Formula & Method & Remark & Electron barrier [eV] \\
\hline
amorphous Si0.6Ti0.4O2 on 4H-SiC & ML-r2SCAN with hybrid band edges & a learned potential made the glass; this method failed a lab check & 0.88 \\
GaN covered by a-Be₀.₅Zr₀.₅O₀.₉₁N₀.₃₉ & ML-r2SCAN with hybrid band edges & a learned potential made the glass; this method failed a lab check & 1.03 \\
InP covered by a-NdLaO₃ & ML-r2SCAN with hybrid band edges & a learned potential made the glass; this method failed a lab check; 4f levels left out & 2.38 \\
amorphous La0.6Tl0.4O1.5 on SiGe3 & ML-r2SCAN with hybrid band edges & a learned potential made the glass; this method failed a lab check & 1.18 \\
GaN covered by a-Ti₀.₉Si₀.₁S₂ & ML-r2SCAN with hybrid band edges & a learned potential made the glass; this method failed a lab check & 0.73 \\
amorphous Si0.8Nd0.2O1.38N0.35 on Ge & ML-r2SCAN with hybrid band edges & a learned potential made the glass; this method failed a lab check; 4f levels left out & 3.46 \\
4H-SiC covered by a-Sc₀.₅Ti₀.₅O₁.₂₇N₀.₃₂ & ML-r2SCAN with hybrid band edges & a learned potential made the glass; this method failed a lab check & -0.55 \\
amorphous Sm0.9Ti0.1O1.55 on 4H-SiC & ML-r2SCAN with hybrid band edges & a learned potential made the glass; this method failed a lab check; 4f levels left out & -0.09 \\
GaN covered by a-Hf₀.₇La₀.₃O₁.₃₅As₀.₃₄ & ML-r2SCAN with hybrid band edges & a learned potential made the glass; this method failed a lab check & 1.29 \\
MoS₂ monolayer covered by a-Sc₀.₈Al₀.₂O₁.₅ & ML-r2SCAN with hybrid band edges & a learned potential made the glass; this method failed a lab check & 2.79 \\
amorphous Si0.8Ge0.2O2 on GaN & ML-r2SCAN with hybrid band edges & a learned potential made the glass; this method failed a lab check & 3.05 \\
SiGe covered by a-Sc₀.₈Ti₀.₂O₁.₆ & ML-r2SCAN with hybrid band edges & a learned potential made the glass; this method failed a lab check & 1.53 \\
Si covered by a-Ti₀.₆Y₀.₄O₁.₈ & ML-r2SCAN with hybrid band edges & a learned potential made the glass; this method failed a lab check & 0.58 \\
4H-SiC covered by a-Mg₀.₅Ta₀.₅O₁.₀₇N₀.₄₆ & ML-r2SCAN with hybrid band edges & a learned potential made the glass; this method failed a lab check & -0.10 \\
4H-SiC covered by a-Hf₀.₆Zn₀.₄O₀.₉₇N₀.₄₂ & ML-r2SCAN with hybrid band edges & a learned potential made the glass; this method failed a lab check & -0.17 \\
Si covered by a-Si₀.₆Zr₀.₄O₁.₂₂N₀.₅₂ & ML-r2SCAN with hybrid band edges & a learned potential made the glass; this method failed a lab check & 1.35 \\
amorphous Al0.6Pr0.4O0.91N0.39 on 4H-SiC & ML-r2SCAN with hybrid band edges & a learned potential made the glass; this method failed a lab check; 4f levels left out & 0.37 \\
InAlAs₂ covered by a-Si₀.₆Be₀.₄O₁.₆ & ML-r2SCAN with hybrid band edges & a learned potential made the glass; this method failed a lab check & 3.35 \\
GaN covered by a-La₀.₆Lu₀.₄O₁.₅ & ML-r2SCAN with hybrid band edges & a learned potential made the glass; this method failed a lab check & 1.61 \\
4H-SiC covered by a-Ge₀.₆Ti₀.₄O₂ & ML-r2SCAN with hybrid band edges & a learned potential made the glass; this method failed a lab check & 0.43 \\
GaAs covered by a-Ti₂Ta₂O₉ & ML-r2SCAN with hybrid band edges & a learned potential made the glass; this method failed a lab check & 0.86 \\
GaN covered by a-Al₀.₇Ge₀.₃ON₀.₄₃ & ML-r2SCAN with hybrid band edges & a learned potential made the glass; this method failed a lab check & 1.56 \\
amorphous Dy0.6Al0.4O1.5 on 4H-SiC & ML-r2SCAN with hybrid band edges & a learned potential made the glass; this method failed a lab check; 4f levels left out & 0.51 \\
GaN covered by a-Mg₀.₇Nd₀.₃O₁.₁₅ & ML-r2SCAN with hybrid band edges & a learned potential made the glass; this method failed a lab check; 4f levels left out & 1.14 \\